Estimates for ideal, clean interfaces

Compound	Method	Remark	Ideal work of separation [J/m²]
Pd2Si (11−21) (Fe2P structure) with a Pd (001) overlayer	surrogate r2SCAN+rVV10	this method has passed no lab check, and failed one on pairs that react	3.6
L12 ScRh3 (111) on β′-TaRu (110)	surrogate r2SCAN+rVV10	-	5.1
cubic ScPt (110) on orthorhombic Cu2GeTe3 (121)	surrogate r2SCAN+rVV10	-	1.7
cubic Ca (100) on rock-salt TbTe (100)	surrogate r2SCAN+rVV10	-	0.9
R-3m Ba2NF(10-14) on Pnma SrSnO3(010)	surrogate r2SCAN+rVV10	-	2.8
hexagonal MoC (10-10) on tetragonal AgLaOS (001)	surrogate r2SCAN+rVV10	this method failed a lab check: work of separation	1.9
trigonal Li2ZrF6 (20-21) on rock-salt KI (100)	surrogate r2SCAN+rVV10	-	0.2
P-4m2 CdZnTe2(100) [zincblende (110)] on Cc Cu2SnS3(010)	surrogate r2SCAN+rVV10	-	0.5
P42/mnm MoO2(001) on Pnma Sr2Si(100)	surrogate r2SCAN+rVV10	this method failed a lab check: work of separation	1.7
orthorhombic BaPbO3 (121) on cubic Na2Se (110)	surrogate r2SCAN+rVV10	-	0.8
orthorhombic Cu3Sn (100) on cubic YB12 (111)	surrogate r2SCAN+rVV10	-	3.1
Al-ended Ti3AlC2 (0001) (312 MAX structure) with an Ag (111) overlayer	surrogate r2SCAN+rVV10	this method has passed no lab check, and failed one on pairs that react	2.4
Y(0001) on SiC(110) (zinc blende structure)	surrogate r2SCAN+rVV10	this method failed its lab check	3.6
hexagonal Cd (0001) on rhombohedral RbTmS2 (0001)	surrogate r2SCAN+rVV10	this method failed a lab check: work of separation	0.3
Fd-3m ZrMo2(111) on I4/mcm V5Si3(101)	surrogate r2SCAN+rVV10	-	5.3
antifluorite Na2Te (110) on rhombohedral KSmS2 (10-14)	surrogate r2SCAN+rVV10	-	0.4
orthorhombic Ti3B4 (001) on α-Ti3AlC2 (0001)	surrogate r2SCAN+rVV10	-	3.1
cubic SrMg (110) on tetragonal CuInSe2 (110)	surrogate r2SCAN+rVV10	this method failed a lab check: work of separation	1.7
P4/nmm ZrSiSe(001) on I-42m Cu2HgGeS4(001)	surrogate r2SCAN+rVV10	this method failed a lab check: work of separation	0.3
Sb2O3 (100) (valentinite structure) with an Ag (001) overlayer	surrogate r2SCAN+rVV10	this method failed a lab check: a work of adhesion's change between two substrates	0.5
Pm-3m TiIr3(110) on Fm-3m K2S(110)	surrogate r2SCAN+rVV10	this method failed a lab check: work of separation	1.5
Pbcn Rh2O3(100) on I-42m Cu2ZnGeS4(001)	surrogate r2SCAN+rVV10	-	1.5
trigonal Sb2Te (0001) on trigonal Sm2O2S (0001)	surrogate r2SCAN+rVV10	this method failed a lab check: work of separation	0.4
ε-ZnO2H2 (001) on perovskite GdGaO3 (110)	surrogate r2SCAN+rVV10	-	2
Fm-3m TaN(100) on P63/mmc Ti3AlC2(0001)	surrogate r2SCAN+rVV10	-	4
orthorhombic Ni3B (011) on rhombohedral GeTe (11-20)	surrogate r2SCAN+rVV10	this method failed a lab check: work of separation	2.8
BaO (001) (rock salt structure) with a Zn (0001) overlayer	surrogate r2SCAN+rVV10	this method failed a lab check: a work of adhesion's change between two substrates	0.8
hcp Tl (0001) on rhombohedral KSmS2 (0001)	surrogate r2SCAN+rVV10	this method failed a lab check: work of separation	0.3
zircon-type HfSiO4 (101) on chalcopyrite-type CuPN2 (101)	surrogate r2SCAN+rVV10	-	1.4
Cmc21 Si2N2O(010) on P212121 As2O5(101)	surrogate r2SCAN+rVV10	-	2
Pm-3m HfRu(100) on Fm-3m Li3Sb(100)	surrogate r2SCAN+rVV10	this method failed a lab check: work of separation	2.4
Y(0001) on TiAl-ended Ti3AlN(001) (antiperovskite structure)	surrogate r2SCAN+rVV10	this method has passed no lab check, and failed one on pairs that react	2.5